Surrogate-model predictions for known or invented materials (not simulated directly)

KGd3O2NI3 (space group Fmmm); ML-r²SCAN+rVV10; CBM effective mass 2.06 m₀
Ti3TaSi4 (100) surface (space group Pm); ML-DFT (r2SCAN); work function 4.07 eV
CeSnAsN (space group R-3m); ML-DFT (r2SCAN); high-frequency dielectric constant ε_∞ (r2SCAN) 18.7
GaP0.125As0.875/Al0.25Ga0.75As0.5625Sb0.4375 heterostructure grown on In0.6875Ga0.3125As(001); ML-HSE06+SOC (remark: this method failed a lab check); valence band offset E_v(first layer) − E_v(second layer) -0.05 eV
Au5ZrN6 (10-10) surface (space group P3m1); ML-RPBE; DFT (RPBE) adsorption energy for H* -0.81 eV
Cs2CdSnSe4 (space group I-42m); ML-DFT (r2SCAN); high-frequency dielectric constant ε_∞ (r2SCAN) 4.90
amorphous As57Si7Se21Te15; an ML model of a learned potential; density ρ 4.46 g/cm3
Tb/β-Ga2O3(-201); ML-r²SCAN with HSE06 band edges (remark: this method failed a lab check; 4f levels left out); n-type Schottky barrier height -0.17 eV
ZrB5As3P2S9 (space group R3); ML-r²SCAN and r²SCAN+rVV10; ion-clamped dielectric constant 6.83
YCr4Si (space group Pnma); ML-DFT (r2SCAN); compression modulus 79 GPa
ruthenium containing dissolved sulfur at 500 kelvin; ML-DFT (r2SCAN); GB segregation free energy -1.69 eV
Li2FeTiO4 (space group Cm); ML-hybrid DFT (HSE06); ion-clamped dielectric constant 4.60
crystalline MoWC2/a-ZrO2 interface; ML-DFT (r2SCAN) (remark: a learned potential made the glass); work of separation W_sep without relaxation 1.54 J m-2
palladium, single strontium impurity atom; ML-DFT (r2SCAN); solution enthalpy referenced to the pure solute element -0.58 eV
MnTi2O5 (space group Cmcm), Ti migration by the vacancy mechanism, charge: 2, path: the easiest; ML-HSE06 on a learned potential's paths; barrier height for migration 1.55 eV
NbN (space group Fm-3m), (100) surface; an ML model of the study of adsorption in HSE06 (starting from r²SCAN's structures); adsorption energy E_ads of CO calculated with the HSE06 hybrid functional -0.87 eV
K4Mg2OSe3 (space group Cm), selenium-site bromine; ML-DD-RSH-CAM (remark: further charges may be stable); trap level E_t − E_v (0/+) 4.32 eV
SrCa3W4O16 (space group Pm); ML-B3LYP (remark: without LO-TO splitting); highest optical phonon frequency at Γ 968 cm-1
P-6m2 NbN(10-10) on Cmcm Pd3S(001); ML-r²SCAN+rVV10 (remark: this method failed a lab check); work of separation 1.97 J m-2
AcCuO2 (space group R-3m); ML-r²SCAN+rVV10; G 24.3 GPa
Ni3TeGe6 (space group I4/mmm); ML-r²SCAN, quasi-harmonic to first order; mean linear thermal expansion coefficient at 300 K from r2SCAN 15.6 ppm/°C
I4/mmm Ba4Sb2O(101) on Immm K2PtS2(001); ML-r²SCAN+rVV10 with HSE06 band edges; valence band offset E_v(film) − E_v(substrate) 1.63 eV
LuNb/a-HfO2 interface, with 7 O/nm² at the interface; ML-DFT (r2SCAN) (remark: a learned potential made the glass); work of separation W_sep without relaxation 3.67 J m-2
ZnSe0.875Te0.125/Zn0.4375Cd0.5625S on Zn0.4375Cd0.5625S(001); ML-HSE06+SOC (remark: this method failed a lab check); conduction band offset E_c(second layer) − E_c(first layer) -0.46 eV
Ga2TaO3 (space group P-43n); ML-DFT (r2SCAN); formation energy -1.85 eV per atom
FeSb3O6 (space group P-4m2); ML-r²SCAN+U; formation energy -1.47 eV per atom
Al2Ge2S7 (space group C2/c); ML-DFT (r2SCAN); G 19.8 GPa
Ba2BeB2S6 (51-1) surface (space group C2/m), from the bulk band edges; ML-DFT (r2SCAN); ionization potential 5.39 eV
AlP (space group P63mc), (11-20) surface, from the bulk band edges; ML-hybrid DFT (HSE06); ionization potential 6.12 eV
In0.125Ga0.875As0.625P0.375/Al0.375In0.625P heterostructure grown on In0.4375Ga0.5625P(001); ML-HSE06+SOC (remark: this method failed a lab check); conduction band offset E_c(second layer) − E_c(first layer) 0.19 eV
Ca6Sc3Ga6Mo3Ru5 (space group Cm); ML-DFT (r2SCAN); estimated bandgap 0.00 eV
FeOs3 (space group Imm2); ML-DFT (r2SCAN); estimated bandgap 0.00 eV